- Cu3Au(111) coating on CrB-structured NbB(111): ML-r2SCAN+rVV10 (remark: this method failed a lab check) W_sep 3.36 J m⁻²
- Sr(001) coating on FeSi-structured RhSi(110): ML-r2SCAN+rVV10 (remark: this method failed a lab check) W_sep 2.06 J m⁻²
- CuZn(110) coating on Ti-terminated 211 MAX-structured Ti2SnC(0001): ML-r2SCAN+rVV10 (remark: this method failed a lab check) W_sep 4.01 J m⁻²
- Zn(0001) coating on rutile-structured MgF2(101): ML-r2SCAN+rVV10 (remark: this method failed a lab check) W_sep 0.34 J m⁻²
- CuZn(110) coating on rock salt-structured CaO(001): ML-r2SCAN+rVV10 (remark: this method failed a lab check) W_sep 0.78 J m⁻²
- Co(0001) coating on rutile-structured SnO2(110): ML-r2SCAN+rVV10 (remark: this method failed a lab check) W_sep 1.89 J m⁻²
- TiN(001) coating on ζ-Fe2N-structured V2C(111): ML-r2SCAN+rVV10 (remark: this method failed a lab check) W_sep 2.98 J m⁻²
- Au(001) coating on FeB-structured TiSi(210): ML-r2SCAN+rVV10 (remark: this method failed a lab check) W_sep 2.69 J m⁻²
- Sn(100) coating on Si-terminated W5Si3-structured W5Si3(110): ML-r2SCAN+rVV10 (remark: this method failed a lab check) W_sep 1.44 J m⁻²
- Sn(100) coating on BN(110) (zinc blende type): ML-r2SCAN+rVV10 (remark: this method failed a lab check) W_sep 0.46 J m⁻²
- Re(0001) coating on valentinite-structured Sb2O3(100): ML-r2SCAN+rVV10 (remark: this method failed a lab check) W_sep 0.83 J m⁻²
- CuZn(110) coating on fluorite-structured SrF2(111): ML-r2SCAN+rVV10 (remark: this method failed a lab check) W_sep 0.40 J m⁻²
- TiAl(101) coating on Al-terminated 211 MAX-structured Nb2AlC(0001): ML-r2SCAN+rVV10 (remark: this method failed a lab check) W_sep 3.31 J m⁻²
- Sc(0001) coating on TiO2(100) (rutile type): ML-r2SCAN+rVV10 (remark: this method failed a lab check) W_sep 3.16 J m⁻²
- Ta(110) coating on rock salt-structured TiC(001): ML-r2SCAN+rVV10 (remark: this method failed a lab check) W_sep 3.99 J m⁻²
- In(101) coating on K2NiF4-structured Sr2TiO4(001): ML-r2SCAN+rVV10 (remark: this method failed a lab check) W_sep 0.76 J m⁻²
- Na(110) coating on rutile-structured SnO2(100): ML-r2SCAN+rVV10 (remark: this method failed a lab check) W_sep 1.69 J m⁻²
- Pt3Sn(111) on ZrO2(100) (polar orthorhombic hafnia structure): ML-r2SCAN+rVV10 (remark: this method failed a lab check) W_sep 1.03 J m⁻²
- Pd(111) coating on TiSi2(111) (C49 type): ML-r2SCAN+rVV10 (remark: this method failed a lab check) W_sep 4.12 J m⁻²
- Cd(0001) coating on TiSi2(001) (C49 type): ML-r2SCAN+rVV10 (remark: this method failed a lab check) W_sep 1.34 J m⁻²
- CuPd(110) coating on fluorite-structured CdF2(110): ML-r2SCAN+rVV10 (remark: this method failed a lab check) W_sep 1.11 J m⁻²
- Ag(111) coating on rhombohedral MoB2-structured MoB2(10−14): ML-r2SCAN+rVV10 (remark: this method failed a lab check) W_sep 2.33 J m⁻²
- Os(0001) coating on SrO-terminated cubic perovskite-structured SrTiO3(001): ML-r2SCAN+rVV10 (remark: this method failed a lab check) W_sep 0.82 J m⁻²
- Ru(0001) on PdCoO2(01−12) (delafossite structure): ML-r2SCAN+rVV10 (remark: this method failed a lab check) W_sep 2.74 J m⁻²